Estimated by a model fitted to DFT

formula & symmetry & system & theory & migration barrier [eV] \\
\hline
fluorite-type NiSi$_{2}$ & Fm-3m & $\mathrm{V_{Ni}}$-mediated $\mathrm{As_{Ni}}$ diffusion & ML-estimated r2SCAN & 3.06 \\
3C-SiC & F-43m & phosphorus diffusing interstitially, 1- charge state & ML-estimated r2SCAN & 1.57 \\
WC-type TaN & P-6m2 & $\mathrm{V_{Ta}}$-mediated $\mathrm{Sb_{Ta}}$ diffusion & ML-r2SCAN & 3.55 \\
orthorhombic NiSi & Pnma & $\mathrm{V_{Ni}}$-mediated $\mathrm{Ca_{Ni}}$ diffusion & ML-estimated r2SCAN & 2.25 \\
TiSi2 & Fddd & Au migration by the vacancy mechanism, C54, on Ti's site, paired with a vacancy of Ti & estimated r2SCAN & 4.48 \\
corundum Al$_{2}$O$_{3}$ & R-3c & $\mathrm{V_{Al}}$-mediated $\mathrm{Na_{Al}}$ diffusion, 5- charge state & estimated r2SCAN & 2.49 \\
BN & F-43m & Ca migration by the interstitial mechanism, zinc-blende, charge +2 & ML-estimated r2SCAN & 1.77 \\
AlAs & F-43m & N migration by the vacancy mechanism, zinc-blende, on As's site, paired with a vacancy of As, charge +1 & ML-estimated r2SCAN & 2.66 \\
GaN & P63mc & Si migration by the interstitial mechanism, wurtzite, charge 0 & ML-predicted HSE06 & 1.23 \\
In2O3 & Ia-3 & As migration by the vacancy mechanism, bixbyite, on O's site, paired with a vacancy of O, charge -1 & ML-estimated HSE06 & 2.96 \\
tetragonal SnO & P4/nmm & lanthanum diffusing interstitially, 3+ charge state & ML-predicted HSE06 & 1.08 \\
monoclinic HfO$_{2}$ & P2$_{1}$/c & nitrogen diffusing interstitially, 1+ charge state & surrogate r2SCAN & 2.44 \\
rutile GeO$_{2}$ & P4$_{2}$/mnm & sulfur diffusing interstitially, 2+ charge state & estimated r2SCAN & 1.48 \\
ZnTe & - & palladium diffusing interstitially, neutral charge state & ML-r2SCAN & 0.43 \\
ZnSe & - & $\mathrm{V_{Se}}$-mediated $\mathrm{F_{Se}}$ diffusion, 1+ charge state & estimated r2SCAN & 2.2 \\
rhombohedral YOF & R-3m & arsenic diffusing interstitially, 1- charge state & estimated r2SCAN & 1.19 \\
β-Ga$_{2}$O$_{3}$ & C2/m & $\mathrm{V_{Ga}}$-mediated $\mathrm{Ni_{Ga}}$ diffusion, 4- charge state & estimated r2SCAN & 2.08 \\
Ge & - & $\mathrm{V_{Ge}}$-mediated $\mathrm{Re_{Ge}}$ diffusion, 1- charge state & ML-estimated r2SCAN & 1.84 \\
InP & - & $\mathrm{V_{In}}$-mediated $\mathrm{Al_{In}}$ diffusion, 3- charge state & estimated r2SCAN & 2.24 \\
CdTe & F-43m & Sn migration by the interstitial mechanism, zinc-blende, charge +2 & ML-predicted r2SCAN & 0.9 \\
Ru & P63/mmc & Sb migration by the vacancy mechanism, hcp, on Ru's site, paired with a vacancy of Ru & ML-r2SCAN & 2.47 \\
MgO & - & nickel diffusing interstitially, 1+ charge state & ML-predicted r2SCAN & 0.26 \\
BeO & P63mc & Sb migration by the interstitial mechanism, wurtzite, charge -1 & estimated HSE06 & 1.45 \\
GaAs & F-43m & W migration by the interstitial mechanism, zinc-blende, charge 0 & ML-predicted HSE06 & 1.38 \\